{"compound": "trigonal Zn2AgPd20Pb7", "space_group": "P3m1", "method": "ML-DFT-r2SCAN", "predicted Eg [eV]": 0.0}
{"compound": "hexagonal Zr (zirconium)", "space_group": "P6_3/mmc", "system": "dilute Mn impurity", "method": "ML-r2SCAN+rVV10", "ΔH_sol (elemental solute reference) [eV]": 0.4}